Estimated by a model fitted to DFT

## nickel (111) coating on TaN-terminated tantalum nitride (0001) (ε-TaN type)
ML-estimated r2SCAN+rVV10 results
remark: this method has passed no lab check, and failed one on pairs that react
interfacial work of separation: 2.8 J/m^2